Approximate values from a learned model for known or invented materials (not first-principles results).

With ML-r²SCAN+U, we obtain for BaMg2FeCu2F15 [P-1] an incompressibility of 60 GPa.
Calculations on MgCaSi [F-43m] (temperature: 300) with ML-r²SCAN+rVV10 yield an isotopically pure average lattice thermal conductivity at 300 K (r2SCAN, BTE) of 10.5 W/(m K).
Calculations on a neutral arsenic monovacancy in BGaAs2 [I-42d] (As-rich limit) with ML-r²SCAN+rVV10 yield an E_form of 3.75 eV.
Calculations on Sr2Cu2TeO8 [Pbca] with ML-r²SCAN0 (remark: without LO-TO splitting) yield a highest phonon wavenumber at q = 0 (without LO–TO splitting) of 795 cm^-1.
With ML-r²SCAN+rVV10 with HSE06 band edges, we obtain for I-42d ZnSnSb2(110) on P21/c LaTaO4(100) a valence band step from LaTaO4 to ZnSnSb2 of 3.85 eV.
Calculations on a gold monovacancy in BaAu2S4 [P222] (at the chemical potential limit most favorable to the defect) with ML-r²SCAN with HSE06 band edges (remark: further charges may be stable) yield a formation energy ΔEf with the Fermi level at the center of the bandgap of 1.48 eV.
With ML-r²SCAN+rVV10, we obtain for melt-quenched amorphous arsenic-tellurium (12 at.% As and 88 at.% Te) (remark: a learned potential made the glass) a Young's modulus of elasticity of 18.9 GPa.
Calculations on β-In0.25Ga1.75O3/β-Al0.75Ga1.25O3 on β-Al0.25Ga1.75O3(−201) with an ML model of a dielectric-dependent hybrid+SOC (remark: this method failed a lab check) yield a conduction band step from β-In0.25Ga1.75O3 to β-Al0.75Ga1.25O3 of 0.66 eV.